Approximate values from a learned model for materials that may not exist (not first-principles results)

TaVAg9B3S15 [#1]
functional: ML-r2SCAN meta-GGA
effective mass of a hole (m*h): 1.95 m0

LuIr2 (111) (Fd-3m)/CaSnO3 (0001) (R-3) interface
functional: ML-r²SCAN+rVV10 with HSE06 band edges
remark: this method failed a lab check
Schottky barrier height for electrons: -0.15 eV